Machine-learning estimates, not calculations

Within surrogate r2SCAN+rVV10, cubic Bi2Ir2O7(110) on orthorhombic Y3TaO7(100) (remark: this method failed a lab check: work of separation) is found to have a work of separation of 2.4 J/m².
cubic Fe(110) on hexagonal ZrTe(11-20) was studied in surrogate r2SCAN+rVV10, where its work of separation equals 2.5 J/m².
Within surrogate r2SCAN+rVV10, rhombohedral Ni3C(01-12) on cubic Ni(111) is found to have a work of separation of 3.9 J/m².
CuZn(110) on top of SrHfO3(001) (orthorhombic perovskite structure) was studied in surrogate r2SCAN+rVV10 (remark: this method failed a lab check: a work of adhesion's change between two substrates), where its work of separation equals 1.1 J/m².
rhombohedral PdCoO2(01-12) on cubic NbFeSb(110) was studied in surrogate r2SCAN+rVV10 (remark: this method failed a lab check: work of separation), where its work of separation equals 2.9 J/m².
cubic NdCd(110) on orthorhombic Ir3Si4(100) was studied in surrogate r2SCAN+rVV10, where its work of separation equals 2.7 J/m².
Within surrogate r2SCAN+rVV10, monoclinic InTaO4(010) on cubic BaSnO3(110) is found to have a work of separation of 1.3 J/m².
Within surrogate r2SCAN+rVV10, C2/c Pd5B2(100) on P42/mnm SnO2(100) (remark: this method failed a lab check: work of separation) is found to have a work of separation of 1.8 J/m².
cubic CdSe(110) on orthorhombic NaAlF4(010) was studied in surrogate r2SCAN+rVV10, where its work of separation equals 0.2 J/m².
Within surrogate r2SCAN+rVV10, cubic NbFeSb(110) on rhombohedral NaInSe2(10-14) is found to have a work of separation of 1.4 J/m².
cubic ZnSe(111)B on rhombohedral Bi2Te3(0001) was studied in surrogate r2SCAN+rVV10, where its work of separation equals 0.4 J/m².
orthorhombic CuTe(001) on SnSe(100) [Pnma] was studied in surrogate r2SCAN+rVV10 (remark: this method failed a lab check: work of separation), where its work of separation equals 0.4 J/m².
Within surrogate r2SCAN+rVV10, cubic Ca(111) on cubic TiRe(110) is found to have a work of separation of 2.4 J/m².
cubic PrMg2(100) on cubic YbHg(110) was studied in surrogate r2SCAN+rVV10, where its work of separation equals 1.8 J/m².
tetragonal TiH2(112) on cubic ScNiBi(110) was studied in surrogate r2SCAN+rVV10 (remark: this method failed a lab check: work of separation), where its work of separation equals 2.2 J/m².
cubic ScPd3(110) on orthorhombic Cr3C2(001) was studied in surrogate r2SCAN+rVV10, where its work of separation equals 3.6 J/m².
Within surrogate r2SCAN+rVV10, orthorhombic CaBr2(010) on hexagonal KSnAs(10-10) is found to have a work of separation of 0.4 J/m².
Within surrogate r2SCAN+rVV10, orthorhombic Ta5B6(010) on orthorhombic Co2Si(001) is found to have a work of separation of 4.9 J/m².
Within surrogate r2SCAN+rVV10, I222 Ag2BaSnS4(001) on Pm-3m CsAu(110) is found to have a work of separation of 0.4 J/m².
orthorhombic Ca2Sn(100) on tetragonal ThSiO4(110) was studied in surrogate r2SCAN+rVV10, where its work of separation equals 1 J/m².
trigonal Zr5Te6(11-20) on tetragonal CuInSe2(110) was studied in surrogate r2SCAN+rVV10 (remark: this method failed a lab check: work of separation), where its work of separation equals 1 J/m².
Within surrogate r2SCAN+rVV10, Hf(0001) on top of N-terminated Ta2N(−12−11) (ε-Fe2N structure) (remark: this method has passed no lab check, and failed one on pairs that react) is found to have a work of separation of 4.9 J/m².
I4/mmm WSi2(101) on Cmmm Ta5B6(010) was studied in surrogate r2SCAN+rVV10, where its work of separation equals 4.3 J/m².
cubic Ag(111) on tetragonal Nb3B2(110) was studied in surrogate r2SCAN+rVV10, where its work of separation equals 2.9 J/m².